These calculated values have been blurred a little, so none is exact

Calculations on Mg on Zr's site next to N on O's site in monoclinic ZrO2 (P21/c) with approximate HSE06 yield a binding energy E_b (> 0 is attractive) for neutral pair from neutral constituents of 3.07 eV.
With approximate HSE06, we obtain for the V_O–F_O center in zircon (ZrSiO4) a binding energy E_b (> 0 is attractive) for F_O (q = +1) + V_O (q = +2) ⇌ (F_O-V_O) (q = +3) of 0.07 eV.
With approximate HSE06, we obtain for the N_C–Al_Si center in 4H-SiC a binding energy E_b (> 0 is attractive) for neutral pair from neutral constituents of 3.97 eV.
With approximate HSE06, we obtain for the Ge_Ga–Be_Ga center in GaN a binding energy E_b (> 0 is attractive) for neutral pair from neutral constituents of 3.31 eV.
Calculations on the V_Sr–Nb_Ti center in antiferrodistortive SrTiO3 with approximate HSE06 (remark: sensitive to the host's soft mode; the perfect host can distort, which the reference lacks; the host may rearrange around Nb_Ti–v_Sr(+2); a lower state of Nb_Ti–v_Sr(+2) may be missing; the host may rearrange around v_Sr(0)) yield a binding energy E_b (> 0 is attractive) for Nb_Ti (q = +1) + V_Sr (q = 0) + h⁺ ⇌ (Nb_Ti-V_Sr) (q = +2) of 0.76 eV.
With approximate HSE06, we obtain for the C_O–C_O center in ordered Hf0.5Zr0.5O2 (#7) (ordered alloy structure) (remark: a level of C_O–C_O may be missing) a binding energy E_b (> 0 is attractive) for C_O (q = 0) + C_O (q = +2) ⇌ (C_O-C_O) (q = +2) of 5.86 eV.
Calculations on F on O's site next to Zr on Sc's site in cubic Sc2O3 (Ia-3) with approximate HSE06 yield a binding energy E_b (> 0 is attractive) for F_O (q = 0) + Zr_Sc (q = -1) ⇌ (F_O-Zr_Sc) (q = -1) of -0.06 eV.
With approximate HSE06, we obtain for the N_O–Ga_Al center in α-Al2O3 (#167) a binding energy E_b (> 0 is attractive) for Ga_Al (q = 0) + N_O (q = -1) ⇌ (Ga_Al-N_O) (q = -1) of 0.24 eV.
With approximate HSE06, we obtain for the Mo_In–Hf_In center in cubic In2O3 (remark: Hf_In–Mo_In(+4) may not be converged) a binding energy E_b (> 0 is attractive) for Hf_In (q = +1) + Mo_In (q = +3) ⇌ (Hf_In-Mo_In) (q = +4) of -1.03 eV.
Calculations on the C_Ge–C_Ge center in Ge with approximate HSE06 yield a binding energy E_b (> 0 is attractive) for C_Ge (q = 0) + C_Ge (q = 0) + 2 e⁻ ⇌ (C_Ge-C_Ge) (q = -2) of -0.68 eV.
With approximate HSE06, we obtain for the Y_Hf–P_Si center in hafnon (HfSiO4) a binding energy E_b (> 0 is attractive) for Fermi energy at mid-gap of 0.77 eV.
Calculations on the V_Al–O_N center in AlN with approximate HSE06 (remark: v_Al can rearrange into a lower defect) yield a binding energy E_b (> 0 is attractive) for O_N (q = +1) + V_Al (q = -1) ⇌ (O_N-V_Al) (q = 0) of 2.2 eV.
With approximate HSE06, we obtain for the V_S–W_Mo center in molybdenite (MoS2) (#194) a binding energy E_b (> 0 is attractive) for neutral pair from neutral constituents of -0.03 eV.
With approximate HSE06, we obtain for the V_Si–P_Si center in β-Si3N4 (remark: the host may rearrange around P_Si–v_Si(-1); P_Si–v_Si can rearrange into a lower defect; v_Si can rearrange into a lower defect) a binding energy E_b (> 0 is attractive) for P_Si (q = +1) + V_Si (q = -2) ⇌ (P_Si-V_Si) (q = -1) of 1.7 eV.
With approximate HSE06, we obtain for the F_i–Sn_Si center in alpha-quartz SiO2 (#154) (remark: Sn_Si–F_i can rearrange into a lower defect; F_i can rearrange into a lower defect) a binding energy E_b (> 0 is attractive) for neutral pair from neutral constituents of 0.64 eV.
With approximate HSE06, we obtain for the Cl_S–Cl_S center in tungstenite (WS2) (#194) a binding energy E_b (> 0 is attractive) for Cl_S (q = 0) + Cl_S (q = +1) ⇌ (Cl_S-Cl_S) (q = +1) of 0.47 eV.
With approximate HSE06, we obtain for the Zr_Y–Zr_Y center in cubic Y2O3 a binding energy E_b (> 0 is attractive) for neutral pair from neutral constituents of 0.42 eV.
With approximate HSE06, we obtain for the Sc_Hf–N_O center in HfO2 (#29) a binding energy E_b (> 0 is attractive) for neutral pair from neutral constituents of 1.49 eV.
With approximate HSE06, we obtain for the In_Ga–C_O center in monoclinic Ga2O3 a binding energy E_b (> 0 is attractive) for C_O (q = -2) + In_Ga (q = 0) ⇌ (C_O-In_Ga) (q = -2) of -0.09 eV.
With approximate HSE06, we obtain for the Si_B–Si_B center in h-BN a binding energy E_b (> 0 is attractive) for Si_B (q = 0) + Si_B (q = 0) ⇌ (Si_B-Si_B) (q = 0) of 1.03 eV.
Calculations on the Sb_Si–Pt_Si center in Si with approximate HSE06 yield a binding energy E_b (> 0 is attractive) for neutral pair from neutral constituents of 0.42 eV.
With approximate HSE06, we obtain for the O_C–N_C center in C (#227) a binding energy E_b (> 0 is attractive) for N_C (q = 0) + O_C (q = 0) ⇌ (N_C-O_C) (q = 0) of 4.25 eV.
With approximate HSE06, we obtain for the Cu_Ga–Be_Ga center in GaAs a binding energy E_b (> 0 is attractive) for Be_Ga (q = -1) + Cu_Ga (q = 0) + h⁺ ⇌ (Be_Ga-Cu_Ga) (q = 0) of -0.01 eV.
With approximate HSE06, we obtain for the Nb_Ti–F_O center in rutile TiO2 (remark: sensitive to the host's soft mode) a binding energy E_b (> 0 is attractive) for neutral pair from neutral constituents of -0.04 eV.
With approximate HSE06, we obtain for the P_In–P_In center in InP a binding energy E_b (> 0 is attractive) for P_In (q = 0) + P_In (q = 0) + 2 e⁻ ⇌ (P_In-P_In) (q = -2) of 0.91 eV.
With approximate HSE06, we obtain for Cl on Te's site next to Cl on Te's site in ZnTe (F-43m) (remark: the host may rearrange around Cl_Te–Cl_Te(0)) a binding energy E_b (> 0 is attractive) for neutral pair from neutral constituents of 2.19 eV.
With approximate HSE06, we obtain for Si on La's site next to Si on La's site in hexagonal La2O3 (P-3m1) a binding energy E_b (> 0 is attractive) for neutral pair from neutral constituents of 0.95 eV.
With approximate HSE06, we obtain for the H_i–Ga_Si center in zinc-blende Si0.5Ge0.5 (ordered alloy structure) a binding energy E_b (> 0 is attractive) for Ga_Si (q = -1) + H_i (q = +1) ⇌ (Ga_Si-H_i) (q = 0) of 0.75 eV.